Estimated by a model fitted to DFT

| crystal | functional | remark | separation work [J m⁻²] |
|---|---|---|---|
| PdGe(101)/Ti2C(100) stack | ML-estimated r2SCAN+rVV10 | - | 2.7 |
| Pm-3m YZn(100) on Fm-3m LaN(100) | ML-estimated r2SCAN+rVV10 | this method failed a lab check: work of separation | 1.62 |
| KAgO(110)/BaSiO3(001) stack | ML-estimated r2SCAN+rVV10 | - | 0.56 |
| ThRh3(110)/PtSn2(110) stack | ML-estimated r2SCAN+rVV10 | - | 3.36 |
| TiAl3(112)/ZnPtF6(01-12) stack | ML-estimated r2SCAN+rVV10 | this method failed a lab check: work of separation | 3.38 |
| MgAu(110)/Pd7Se2(001) stack | ML-estimated r2SCAN+rVV10 | - | 2.29 |
| Ta3B2(100)/Mg(10-11) stack | ML-estimated r2SCAN+rVV10 | - | 2.63 |
| PrHg(110)/SnO2(100) stack | ML-estimated r2SCAN+rVV10 | this method failed a lab check: work of separation | 2.83 |